A fitted model's guesses for real and hypothetical materials (not calculations)

compound, symmetry, theory, remark, result
Cu2NiTcO4 (copper nickel technetium oxide), P-1, ML-DFT-HSE06, -, estimated band gap 2.12 eV
amorphous Si85Ta12Mg3 oxynitride with 39% N, -, ML-DFT-HSE06, a learned potential made the glass, estimated bandgap energy with band tails included 3.40 eV